compound & theory & remark & ΔVth [V] \\
\hline
a-SiO2/a-HfO2 heterostructure with a ternary oxide interlayer of 50 cation% V and 50 cation% Sr & ML-r2SCAN & a learned potential made the glass; this method failed a lab check; the HfO2 is largely crystalline & -0.637 \\
amorphous SiO2/HfO2 gate stack with GdO_x dipole layer & ML-r2SCAN & a learned potential made the glass; this method failed a lab check; the HfO2 is largely crystalline & -0.446 \\
a-SiO2/a-HfO2 heterostructure with a ternary oxide interlayer of 50 cation% In and 50 cation% Ga & ML-r2SCAN & a learned potential made the glass; this method failed a lab check; the HfO2 is largely crystalline & -0.038 \\
amorphous SiO2/HfO2 with an oxide layer of 75% In and 25% Y & ML-r2SCAN & a learned potential made the glass; this method failed a lab check; the HfO2 is largely crystalline & -0.210 \\